Estimates for ideal, clean interfaces

crystal & method & remark & W$_{sep}$ [J/m^2] \\
\hline
Fm-3m Cu(111) on P63/mmc BaAgP(11-20) & ML-r2SCAN+rVV10 & this method failed a lab check: work of separation & 1.85 \\
Ti$_{2}$AlN(0001) on a NiGe(101) substrate & ML-r2SCAN+rVV10 & - & 4.48 \\
AuSn(10$\bar{1}$1) on a CaO(100) substrate & ML-r2SCAN+rVV10 & this method failed a lab check: work of separation & 0.8 \\
NiGe(011) on a V$_{2}$GaC(0001) substrate & ML-r2SCAN+rVV10 & - & 3.79 \\
Pt$_{3}$Sn(111) on a Si$_{3}$N$_{4}$(10$\bar{1}$0) (β-silicon nitride structure) substrate & ML-r2SCAN+rVV10 & this method failed its lab check & 2.15 \\
SrRuO$_{3}$(010) on a MoN(10$\bar{1}$0) substrate & ML-r2SCAN+rVV10 & - & 3.62 \\
Nb(110) on a NbPd$_{3}$(101) substrate & ML-r2SCAN+rVV10 & - & 4.17 \\
AgMg(110) on HfC(001) (rock salt structure) & ML-r2SCAN+rVV10 & this method has passed no lab check, and failed one on pairs that react & 1.69 \\